These calculated values have been blurred a little, so none is exact.

Approximate DFT-HSE06 binding energy Eb for neutral defects (energy released on pairing) for a Zn(Si)-Vac(Si) pair in c-silicon: about 3.09 eV.
The predicted conduction band discontinuity ΔEc (positive if higher in GaP) for the Ga0.3125Al0.6875P/GaP heterojunction, coherently strained to (001)-oriented Al0.6875Ga0.3125P, using approximate HSE06 + spin-orbit coupling, is 0.4 eV.
Density functional theory with approximate r2SCAN+rVV10 with HSE06 band edges puts the valence band discontinuity ΔEv (positive if higher in GaTe) for WSi2N4 on GaTe (remark: this method failed a lab check: barrier for holes) at -0.2 eV.
For a system consisting of a vacancy of Ga next to a vacancy of P in zinc-blende GaP (F-43m), the approximate DFT-HSE06 Ec − ε(2-/0) is about 1.2 eV.
The approximate HSE06 + spin-orbit coupling value of the electron barrier height shift for Sb for Ge in the film (site 5, with 2 Ti, 2 Ge and 2 Si as neighbours) at a contact of amorphous Ti0.50(Si,Ge)0.50 on Si0.5Ge0.5, wide sample 9 is about -0.09 eV.
The ε(+/2+) − Ev for a F(O)-Mg(Si) pair in α-quartz silicon dioxide (remark: the host may rearrange around F_O–Mg_Si(+2); the host may rearrange around F_O–Mg_Si(+1)), according to approximate DFT-HSE06, is about 0.03 eV.
Property: binding energy Eb for neutral defects (energy released on pairing); system: a P(Ge)-Vac(Si) pair in zinc blende SiGe (ordered alloy); approximate DFT-HSE06 value: 1.62 eV.
Using approximate DFT-HSE06, we find that the binding energy Eb for Fermi energy at mid-gap (energy released on pairing) for a C(O)-C(Si) pair in alpha-quartz silicon dioxide (P3221) is 2.45 eV.
The approximate DFT-HSE06 number for the binding energy Eb for (C(O)-F(O))^{-} formed from C(O)^{2-} + F(O)^{+} (energy released on pairing) of a C(O)-F(O) pair in α-aluminum oxide (R-3c) (remark: C_O–F_O(-1) has rearranged away from the named sites) is about 1.60 eV.
We report the approximate DFT-r2SCAN grain boundary segregation free energy for the Au host with Sb solute at T = 600 K as about -0.55 eV.
Estimated binding energy Eb for neutral defects (energy released on pairing) for a N(O)-F(i) pair in quartz (silicon dioxide) (P3221) (remark: N_O–F_i can rearrange into a lower defect; F_i can rearrange into a lower defect) (approximate DFT-HSE06): 2.97 eV.
Applied to Fm-3m TaC(100) on P4mm PbTiO3(100) (remark: this method failed a lab check: a barrier's change between two metals on one substrate), approximate r2SCAN+rVV10 with HSE06 band edges gives the hole Schottky barrier as about 2.66 eV.
For reference, the approximate r2SCAN+rVV10 with HSE06 band edges valence band discontinuity ΔEv (positive if higher in BaTe2) for F-43m AlSb (111)B covered by I4/mcm BaTe2 (100) is about -0.20 eV.
For a B(Al)-N(i) pair in wurtzite aluminum nitride (P63mc), the binding energy Eb for neutral defects (energy released on pairing) at the approximate DFT-HSE06 level of theory is about 1.47 eV.
